ML-r²SCAN gives the (11-1) surface plane of CdAlSiAs3 [Cc, No. 9] an ionization potential of 5.39 eV.
ML-r²SCAN predicts that the (11-20) surface plane of ordered SrSe0.2S0.8 [R3m, No. 160] has an ionization potential of 4.61 eV.
ML-r²SCAN gives the (101) surface of Ca4SiO2 [Pnma] an ionization potential of 2.57 eV.
ML-r2SCAN+rVV10 gives the (0001) surface plane of SrHfBr6 [P-31c, No. 163] an ionization potential of 7.67 eV.
ML-r2SCAN+rVV10 gives the (01-1) surface of RbAg2CeCl8 [P-1] an ionization potential of 6.72 eV.
ML-r2SCAN+rVV10 predicts that the (0001) surface plane of RbGdO2 [R-3m, No. 166] has an ionization potential of 1.73 eV.
ML-r²SCAN gives the (100) surface plane of Li10Ca3Zn7P10 [P-4m2, No. 115] an ionization potential of 3.85 eV.
ML-r²SCAN gives the (100) surface plane of La8Y7ScO24 [Pnma, No. 62] an ionization potential of 5.31 eV.
ML-r²SCAN predicts that the (33-1) surface plane of MgBeSeS [Cc, No. 9] has an ionization potential of 6.46 eV.
ML-r2SCAN+rVV10 predicts that the (11-22) surface plane of InGaSnO5 [P63/mmc, No. 194] has an ionization potential of 6.81 eV.
ML-r2SCAN+U gives the (103) surface of ZnVF7 [Imma] an ionization potential of 9.46 eV.
ML-r²SCAN predicts that the (30-2) surface plane of AgZnGaSe3 [Cm, No. 8] has an ionization potential of 5.77 eV.
ML-r2SCAN+rVV10 gives the (001) surface plane of TiBaS3 [Pnma, No. 62] an ionization potential of 5.58 eV.
ML-r²SCAN predicts that the (01-12) surface plane of Lu2S3O12 [R-3c, No. 167] has an ionization potential of 7.99 eV.
ML-r²SCAN predicts that the (001) surface plane of KBaScWO6 [P4/nmm, No. 129] has an ionization potential of 4.21 eV.
ML-r²SCAN gives the (110) surface of ZnV2O6 [P21/c] an ionization potential of 8.22 eV.